Machine-learning estimates for possibly hypothetical materials (not simulated directly).

Crystal	Symmetry	System	Functional	Remark	Result
a-Nb2Hf2O9/gallium nitride interface	-	-	ML-r2SCAN with hybrid band edges	a learned potential made the glass; this method failed a lab check	electron barrier height 1.0 eV
Ni6Cu5S	Immm, orthorhombic	-	ML-DFT-r2SCAN	-	Drude plasma energy ħΩ_p 3.4 eV
PbRhAsO6	P312, trigonal	-	ML-DFT-r2SCAN	-	G-modulus 62 GPa
Na2AgNbS4	P21/c, monoclinic	-	ML-r2SCAN+rVV10	without LO-TO splitting	top zone-centre optical mode 442 cm-1
Li16Ta2Cl2O13	P-1	Li migration by the interstitial mechanism, charge: 2, path: the easiest	ML-r2SCAN on a learned potential's paths	-	activation barrier for hopping 0.6 eV
RhOI	P4/nmm, tetragonal	V_I	ML-r2SCAN+rVV10 with HSE06 band edges	further charges may be stable	acceptor level (0/-) above E_v 1.0 eV
La6V23Zn2Ga10Co12	Fm-3m, cubic	-	ML-DFT-r2SCAN	-	G-modulus 55 GPa
Na4IrO4	P2/c, monoclinic	-	ML-DFT-r2SCAN	-	heat of formation -1.4 eV atom⁻¹
amorphous SiO2/HfO2 with a mixed-oxide dipole layer (50% Dy, 50% Y, 10.9×10¹⁴ cations/cm²)	-	-	ML-DFT-r2SCAN	a learned potential made the glass; this method failed a lab check; the HfO2 is largely crystalline	shift in threshold voltage -0.39 V
tungsten(110)/ilmenite-type zinc metatitanate (0001)	-	-	ML-r2SCAN+rVV10	this method failed a lab check	work of separation 1.6 J/m^2
Sr2CoGa3	Pnma	-	ML-DFT-r2SCAN	-	heat of formation -0.4 eV atom⁻¹
ZnSiO3	R3c	Cr on Zn's site, in the growth that favours it most	ML-r2SCAN with HSE06 band edges	further charges may be stable	energy of defect formation with the Fermi level at the gap centre -0.2 eV
Y12Fe6Sb	Im-3, cubic	(110)-oriented surface	ML-DFT-r2SCAN	-	surface formation energy 1.1 J/m^2
CoNiBi	P4/nmm, tetragonal	Ni and Co on each other's sites, charge: 0	ML-DFT-r2SCAN	-	close anti-site pair energy 0.3 eV
Cs3NaIn20Te32	C2/m, monoclinic	-	ML-r2SCAN+U	-	estimated band-gap energy 1.1 eV
KCa4(BO3)3	Ama2, orthorhombic	Be_B	ML-r2SCAN with HSE06 band edges	further charges may be stable	acceptor level (0/-) above E_v 1.3 eV